Within ML-DFT (r2SCAN), ZrSbPtAu in P2 is found to have a density of states at the Fermi level of 0.329 per eV per atom. Within ML-DFT (r2SCAN), BaAu2Ga in Pnma is found to have a density of states at the Fermi level of 0.319 per eV per atom. Within ML-DFT (r2SCAN), VNiSi in Pnma is found to have a spin polarisation at the Fermi level of 12 %. Within ML-DFT (r2SCAN), Ba3PbBi2O9 in C2/m is found to have a vibrational free energy F_vib at T = 200 K of 19.4 meV per atom.